Approximate values from a learned model for real and hypothetical materials (not calculations):

According to ML-r2SCAN+D4, the (0001) face of PrIN (P3) (remark: 4f levels left out) has an ionization potential of 5.80 eV. At the ML-DFT (r2SCAN) level, Cs₄K₄TiRuCl₆F₆ (R3̄c) shows an effective mass of a hole (m*h) of 37 m₀. At the ML-DFT (r2SCAN) level, Sr3Ta on amorphous ZrO2 (remark: a learned potential made the glass) shows a work of adhesion Wad for rigid separation of 3.17 J/m^2. According to ML-DFT (r2SCAN), the (010) face of NbCoAu (Imma) has a surface formation energy of 1.87 J/m^2. According to ML-DFT (r2SCAN), amorphous Si45Mg29Al26 oxide (remark: a learned potential made the glass) has a formation energy of -2.98 eV atom⁻¹. According to ML-DFT (r2SCAN), a stack with a mixed oxide of calcium (75%) and lanthanum (25%) between amorphous SiO₂ and amorphous HfO₂ (remark: a learned potential made the glass; this method failed a lab check; the HfO2 is largely crystalline) has a Vth change of -0.832 V. According to ML-DFT (r2SCAN), the (011̄5) face of LiAl₃S₄ (R3̄m) has a surface formation energy of 0.37 J/m^2. At the ML-r2SCAN+rVV10 level, Rb₃HgBiTe₅ (Pnma) shows a mean κ_lat at 300 K with no phonon–isotope scattering (r2SCAN phonon BTE) of 0.33 W/mK. At the ML-hybrid DFT (HSE06) level, ordered K₂Te₃.₇₅Se₁.₂₅ (P6̄2c) shows an estimated band gap of 0.88 eV. At the ML-DFT (PBEsol) level, YSn₁₅O₃₂ (Fmmm) shows a ΔHf of -1.75 eV atom⁻¹. At the ML-r2SCAN, averaged at 300 K, over all directions level, YMnFeO₄ (Pnma) shows a ⟨mh*⟩ of 4.1 m₀. At the ML-hybrid DFT (HSE06) level, Cs₂PoIBrCl₄ (P1̄) shows an ε∞ of 3.59. According to ML-HSE06 + SOC, In0.375Al0.0625Ga0.5625As/Zn0.3125Mg0.6875S0.875Te0.125 on Si0.25Ge0.75(001) (remark: this method failed a lab check) has a VBO (In₀.₃₇₅Al₀.₀₆₂₅Ga₀.₅₆₂₅As relative to Zn₀.₃₁₂₅Mg₀.₆₈₇₅S₀.₈₇₅Te₀.₁₂₅) of 1.55 eV. At the ML-DFT (r2SCAN) level, the (111) face of HfZrScCo₂Ge (Cm) shows a work function of 3.60 eV. According to ML-DFT (PBEsol), the (100) surface of HoScMg (Pnma) has a surface formation energy of 1.16 J/m^2. At the ML-hybrid DFT (HSE06) level, Si5O(TaO4)6 (R-3) shows an ε∞ of 3.46. According to ML-DFT (r2SCAN), Ag₅Zn₂In₂ (P1̄) has an estimated band gap of 0.00 eV. At the ML-r2SCAN+rVV10 with HSE06 band edges level, P6/mmm LaZn5(10-10) on R-3m B(01-12), fit 2 (remark: this method failed a lab check) shows a Schottky barrier to the conduction band of 1.35 eV. According to ML-DFT (r2SCAN), MgZn(CN2)2 (I212121) has an estimated band gap of 3.87 eV. At the ML-DFT (r2SCAN) level, Ta₇Re₄B₄ (Immm) shows an intraband plasma frequency of 3.07 eV. At the ML-r2SCAN+rVV10 level, the Zn(0001)/W-terminated W₂B(001) interface (remark: this method failed a lab check) shows a work of separation W_sep of 3.31 J/m^2. According to an ML model of the study of adsorption in HSE06+D4 (starting from r2SCAN's structures), the (010) face of CaMg₈Cd₃O₁₂ (Cc) has a HSE06-D4 adsorption energy of NH₃ of -1.43 eV. At the ML-r2SCAN with HSE06's shift level, amorphous Al47Si27Ti26 oxynitride with 43% N (remark: a learned potential made the glass; this method failed a lab check) shows an estimated Tauc bandgap Eg of 3.55 eV. According to ML-r2SCAN+rVV10, In(101) on Ca-ended CaTiO3(010) (orthorhombic perovskite structure) (remark: this method failed a lab check) has a work of separation W_sep of 0.67 J/m^2.